Surrogate-model predictions

We ran surrogate r2SCAN+rVV10 on Fd-3m SrPd2(111) on Fd-3m ZnAl2O4(111) (remark: this method failed a lab check: work of separation) and found that its ideal work of separation is 3.03 J m-2.

We ran surrogate r2SCAN+rVV10 on R-3m B13C2(01-12) on Pm-3m YPd3(111) and found that its ideal work of separation is 3.55 J m-2.

We ran surrogate r2SCAN+rVV10 on the bcc K(110)/fcc Pt(100) interface and found that its ideal work of separation is 1.79 J m-2.

When the monoclinic Sr2Ru3O10(100)/tetragonal Cu2ZnGeSe4(101) interface is calculated with surrogate r2SCAN+rVV10 (remark: this method failed a lab check: work of separation), the ideal work of separation is 0.7 J m-2.

When the tetragonal SrO2(001)/tetragonal Zr3GeO8(001) interface is calculated with surrogate r2SCAN+rVV10, the ideal work of separation is 1.04 J m-2.

When the antiperovskite Ti3AlN(100)/cubic CdS(100) interface is calculated with surrogate r2SCAN+rVV10 (remark: this method failed a lab check: work of separation), the ideal work of separation is 2.42 J m-2.

When YVO4(110) (zircon structure) covered by Mo(110) is calculated with surrogate r2SCAN+rVV10 (remark: this method failed a lab check: a work of adhesion's change between two substrates), the ideal work of separation is 1.72 J m-2.

When Cmcm La3TaO7(001) on I-42d ZnGeP2(110) is calculated with surrogate r2SCAN+rVV10, the ideal work of separation is 1.34 J m-2.

We ran surrogate r2SCAN+rVV10 on the δ-Ni2Si(001)/SiO2(110) [I-42d] interface (remark: this method failed a lab check: work of separation) and found that its ideal work of separation is 1.79 J m-2.

We ran surrogate r2SCAN+rVV10 on the tetragonal Ba2SnO4(001)/rhombohedral KDyS2(10-14) interface and found that its ideal work of separation is 1.03 J m-2.

We ran surrogate r2SCAN+rVV10 on the B2 HoRh(110)/CaFe2O4-type SrIn2O4(001) interface (remark: this method failed a lab check: work of separation) and found that its ideal work of separation is 2.5 J m-2.

We ran surrogate r2SCAN+rVV10 on the hexagonal Hf(0001)/trigonal Ag2F(01-11) interface and found that its ideal work of separation is 3.77 J m-2.

We ran surrogate r2SCAN+rVV10 on the tetragonal TiAl3(101)/hexagonal WC(11-20) interface and found that its ideal work of separation is 4.17 J m-2.

We ran surrogate r2SCAN+rVV10 on P-3m1 Co2AlSi2(11-20) on Fm-3m YSb(100) and found that its ideal work of separation is 1.82 J m-2.

When the pyrite-type PdSb2(100)/L12 NbRh3(111) interface is calculated with surrogate r2SCAN+rVV10, the ideal work of separation is 2.69 J m-2.

When the cubic CoSi2(111)/fcc Co(111) interface is calculated with surrogate r2SCAN+rVV10, the ideal work of separation is 4 J m-2.

When Fm-3m CoSi2(110) on Pca21 CoAsS(010) is calculated with surrogate r2SCAN+rVV10 (remark: this method failed a lab check: work of separation), the ideal work of separation is 1.91 J m-2.

We ran surrogate r2SCAN+rVV10 on the monoclinic NbTe2(20-1)/1:2 ordered perovskite Ba3MgNb2O9(0001) interface (remark: this method failed a lab check: work of separation) and found that its ideal work of separation is 0.55 J m-2.

When SiC(110) (zinc blende structure) covered by Pd(001) is calculated with surrogate r2SCAN+rVV10 (remark: this method failed its lab check), the ideal work of separation is 3.63 J m-2.

We ran surrogate r2SCAN+rVV10 on the WC-type MoP(10-10)/cubic Yb(111) interface and found that its ideal work of separation is 3.14 J m-2.

We ran surrogate r2SCAN+rVV10 on the hexagonal MoC(10-10)/pyrite-type PdSb2(100) interface and found that its ideal work of separation is 1.98 J m-2.

When the rhombohedral B13C2(01-12)/tetragonal BaSrTi2O6(100) [perovskite (110)] interface is calculated with surrogate r2SCAN+rVV10 (remark: this method failed a lab check: work of separation), the ideal work of separation is 2.6 J m-2.

We ran surrogate r2SCAN+rVV10 on the hexagonal TiB2(0001)/hexagonal ZrNi3(10-10) interface and found that its ideal work of separation is 5.48 J m-2.

We ran surrogate r2SCAN+rVV10 on the cubic LaNi2(100)/cubic LaN(100) interface (remark: this method failed a lab check: work of separation) and found that its ideal work of separation is 1.96 J m-2.